| Formula | Method | Remark | Unrelaxed work of separation [J/m²] |
|---|---|---|---|
| SiO$_2$/crystalline Pd$_3$Ti interface | ML-r2SCAN | a learned potential made the glass | 1.44 |
| ZrO$_2$/TiSi interface | ML-r2SCAN | a learned potential made the glass | 2.46 |
| HfO$_2$/Cu$_3$Be interface | ML-r2SCAN | a learned potential made the glass | 2.00 |
| ReCo on amorphous SiO2 | ML-r2SCAN | a learned potential made the glass | 1.10 |